Surrogate-model predictions

Im3̄m Mo(100)/F4̄3m NbRuSb(110) junction / ML-r2SCAN+rVV10 (remark: this method failed a lab check: work of separation) / ideal work of separation (W_sep) 3.77 J/m²
Pbcn FeAl₃Si₂(100)/I4̄2d AgAlSe₂(101) junction / ML-r2SCAN+rVV10 (remark: this method failed a lab check: work of separation) / ideal work of separation (W_sep) 1.13 J/m²
Fm3̄m ThGe(100)/Cmcm CaAg(001) junction / ML-r2SCAN+rVV10 / ideal work of separation (W_sep) 1.45 J/m²
Cmcm TaB(001)/Cc Cu₂SnS₃(010) junction / ML-r2SCAN+rVV10 (remark: this method failed a lab check: work of separation) / ideal work of separation (W_sep) 2.7 J/m²
P6₃/mcm Hf₅Si₃(101̄0)/P6₃/mmc Nd(0001) junction / ML-r2SCAN+rVV10 / ideal work of separation (W_sep) 2.8 J/m²
R3̄c Ni₃C(011̄2)/Pnma SnSe(100) junction / ML-r2SCAN+rVV10 (remark: this method failed a lab check: work of separation) / ideal work of separation (W_sep) 2.26 J/m²
I4/mmm HfH₂(101)/P6₃/mmc C(0001) junction / ML-r2SCAN+rVV10 / ideal work of separation (W_sep) 0.43 J/m²
P6/mmm LaZn₅(0001)/P4/nmm SnO(001) junction / ML-r2SCAN+rVV10 (remark: this method failed a lab check: work of separation) / ideal work of separation (W_sep) 0.66 J/m²
F4̄3m GaSb(110)/Fm3̄m CsH(110) junction / ML-r2SCAN+rVV10 / ideal work of separation (W_sep) 1.06 J/m²
Fm3̄m Co₂MnSi(110)/Pm3̄m MgPd(111) junction / ML-r2SCAN+rVV10 / ideal work of separation (W_sep) 2.96 J/m²
I4/mcm Hf₂Si(101)/I4/mmm Sm₂O₂Te(101) junction / ML-r2SCAN+rVV10 (remark: this method failed a lab check: work of separation) / ideal work of separation (W_sep) 1.75 J/m²
Cmcm LaRh(010)/Pm3̄m NbRh₃(110) junction / ML-r2SCAN+rVV10 / ideal work of separation (W_sep) 3.31 J/m²
I4/mcm Pt3Ge(101) on I-4 Ti3Ge(101) / ML-r2SCAN+rVV10 / ideal work of separation (W_sep) 4.52 J/m²
I4/mcm Ta2Ni(110) on I-4 Ti3Ge(110) / ML-r2SCAN+rVV10 / ideal work of separation (W_sep) 4.26 J/m²
R3̄m Ca₂PI(101̄4)/Amm2 BaTiO₃(100) junction / ML-r2SCAN+rVV10 / ideal work of separation (W_sep) 1.04 J/m²
R3̄m BaNiF₆(112̄0)/P4/ncc Sr₃SiO₅(101) junction / ML-r2SCAN+rVV10 / ideal work of separation (W_sep) 1.29 J/m²
C49-structured HfSi₂(111) with a Ni(111) overlayer / ML-r2SCAN+rVV10 (remark: this method has passed no lab check, and failed one on pairs that react) / separation work 4.06 J/m²
Cmcm ZrGe₂(021)/F4̄3m SiGe(110) junction / ML-r2SCAN+rVV10 (remark: this method failed a lab check: work of separation) / ideal work of separation (W_sep) 1.88 J/m²
Pnma GdScO₃(100)/Fm3̄m LaN(100) junction / ML-r2SCAN+rVV10 / ideal work of separation (W_sep) 1.01 J/m²
Pm3̄m HoMg(110)/R3̄m Y₂C(0001) junction / ML-r2SCAN+rVV10 / ideal work of separation (W_sep) 1.84 J/m²
I4/mcm CuAl2(110) on Pa-3 PdAs2(111) / ML-r2SCAN+rVV10 / ideal work of separation (W_sep) 2.54 J/m²
I41/amd ScVO4(100) on P-3m1 CaMg2N2(0001) / ML-r2SCAN+rVV10 / ideal work of separation (W_sep) 0.9 J/m²
FeB-structured HfSi(111) with a Be(0001) overlayer / ML-r2SCAN+rVV10 (remark: this method has passed no lab check, and failed one on pairs that react) / separation work 2.72 J/m²
P42/mnm IrO2(110) on I-42d CuPN2(101) / ML-r2SCAN+rVV10 (remark: this method failed a lab check: work of separation) / ideal work of separation (W_sep) 1.43 J/m²
P3̄1m Ta₂N(101̄0)/Pnma PtSi(100) junction / ML-r2SCAN+rVV10 / ideal work of separation (W_sep) 3.6 J/m²
P6/mmm TiB₂(101̄2)/Fm3̄m PbSe(100) junction / ML-r2SCAN+rVV10 (remark: this method failed a lab check: work of separation) / ideal work of separation (W_sep) 2.3 J/m²
TiO2-terminated cubic perovskite-structured BaTiO₃(001) with an Al(111) overlayer / ML-r2SCAN+rVV10 (remark: this method failed a lab check: a work of adhesion's change between two substrates) / separation work 1.49 J/m²
I4/mmm Hf3Te2(001) on P-421m AgYTe2(001) / ML-r2SCAN+rVV10 (remark: this method failed a lab check: work of separation) / ideal work of separation (W_sep) 0.34 J/m²
Cmcm ScGe₂(001)/Fm3̄m YB₁₂(100) junction / ML-r2SCAN+rVV10 / ideal work of separation (W_sep) 2.38 J/m²
P63/mmc Hf(0001) on P4/nmm NdOCl(001) / ML-r2SCAN+rVV10 (remark: this method failed a lab check: work of separation) / ideal work of separation (W_sep) 0.88 J/m²
Cmcm YGe₃(021)/P6₃/mmc Ti(0001) junction / ML-r2SCAN+rVV10 / ideal work of separation (W_sep) 3.35 J/m²
R32 Ni3Se2(10-11) on Imm2 SrSi6N8(100) / ML-r2SCAN+rVV10 (remark: this method failed a lab check: work of separation) / ideal work of separation (W_sep) 1.06 J/m²